Surrogate-model predictions

| Crystal | Functional | Work of separation W_sep [J/m^2] |
|---|---|---|
| wurtzite-derived Mg2PN3 (100) deposited on high-temperature BaGeO3 (001) | ML-predicted r2SCAN+rVV10 | 1.16 |
| Pm-3m LaZn(110) on Im-3m Ir3Ge7(110) | ML-predicted r2SCAN+rVV10 | 2.65 |
| orthorhombic PdSi (101) deposited on hexagonal Co (10-10) | ML-predicted r2SCAN+rVV10 | 3.43 |
| Fd-3m ZnGa2O4(100) on I4/m Ba2CaWO6(110) | ML-predicted r2SCAN+rVV10 | 2.08 |